ML-r2SCAN+rVV10 gives amorphous P13Ge6S8Se73 (remark: a learned potential made the glass) a Young's modulus of elasticity of 13 GPa.
ML-r2SCAN+rVV10 gives SiInON glass (27.3 at.% Si, 10.6 at.% In, 45.3 at.% O and 16.8 at.% N) (remark: a learned potential made the glass) a Young's modulus of elasticity of 108 GPa.
ML-r2SCAN gives Ni<sub>4</sub>Zr glass (remark: a learned potential made the glass; the modulus is about 15% above a fully relaxed glass's) a Young's modulus of elasticity of 119 GPa.
ML-r2SCAN+rVV10 predicts that amorphous Si80Zn11Cu9 oxide (remark: a learned potential made the glass) has a Young's modulus of elasticity of 63 GPa.